CaBaSiO4 in P2_1/m by ML-r²SCAN -> speed of sound (longitudinal) 4.82 km s⁻¹
Ga5Ca3La2Si5 in P-6m2 by ML-r²SCAN -> imaginary part of the relative permittivity at 633 nm 13.2
In3Hf2Sb3F14 in Cm by ML-r²SCAN -> crystal density 5.14 g/cc
AlZnNaN2 in P2/m by ML-r²SCAN -> atomisation energy per atom 3.86 eV/atom
YGeBO5 in R-3m, for T = 300 K by ML-r²SCAN -> wave-like tunneling share of κL in percent 6.8
Rh4Pd2Ca2P in I4/mmm by ML-r²SCAN -> imaginary part of the relative permittivity at 633 nm 18.7
NiCo6La12 in Im-3 by ML-r²SCAN -> spin polarization at EF -1 %
LaMg3Rh4 in P4/mmm, neutral La vacancy by ML-r²SCAN -> vacancy-induced Δμ_tot 0.004 μB
AgCuK2Te2 in Ibam by ML-r2SCAN+rVV10 shifted to the HSE06 gap -> birefringence at a wavelength of 589 nm 0.181
Ibam Ba2ZnBi2(010) on top of Pm-3m BaSnO3(100) by ML-r2SCAN+rVV10 -> d_min (film–substrate) 2.67 Å
TiMn7Ca3Cd5O24 in Cm by ML-r2SCAN+U -> energy offset ΔE to the next same-spin valence band 0.017 eV
CaPd2Fe3 in P6/mmm by ML-r²SCAN -> reflectivity for light of wavelength 633 nm 57.8 %
amorphous Ta76P15Zr9 by ML-r²SCAN (remark: a learned potential made the glass) -> average coordination number 12.3
CdCa2S3 in Immm by ML-r²SCAN -> energy separation between the two lowest conduction bands 1.13 eV
Ir2Nb2Pa in I4/mmm by ML-r²SCAN -> lowest plasmon energy 14.3 eV
RuCu2H3 in Pnna by ML-r²SCAN -> spontaneous magnetization 0.015 T
Rh2TaHfLa in I-4m2 by ML-r²SCAN -> atomization energy per atom with SOC 6.20 eV/atom
Pd2MgCa2 in C2/c by ML-r²SCAN -> imaginary part of the interband dielectric function at 0.5 eV 73
Na2LaYTe4 in P2/m, at 300 K by ML-r2SCAN+rVV10 -> wavenumber below which vibrational modes carry 90% of the heat current 97 1/cm
P4/nmm BaHfN2(001) on top of P-3m1 SrMg2As2(10-11) by ML-r2SCAN+rVV10 -> dipole potential step across the interface -1.99 eV
CaP in P-62m by ML-r²SCAN -> max. coupling kt² 0.09 %
Pt4Bi2O11 in C2/m, (40-3) facet, from the bulk band edges by ML-HSE -> EA 4.15 eV
Hf4CN in Imma by ML-r²SCAN -> density of states at the Fermi level 0.588 per eV per atom
ordered Zn0.5Mg0.5SiAs2 in I-4 by ML-r²SCAN -> hole polaron coupling constant (Froehlich alpha) 0.185